ZrO2 with an AuSi metal gate, with 2 O/nm² at the interface
functional: ML-r²SCAN
remark: a learned potential made the glass
unrelaxed W_ad: 2.61 J/m2

Ag(100)/HfS2 monolayer contact
functional: ML-r²SCAN+rVV10
work per unit area to rigidly separate the interface: 0.78 J/m2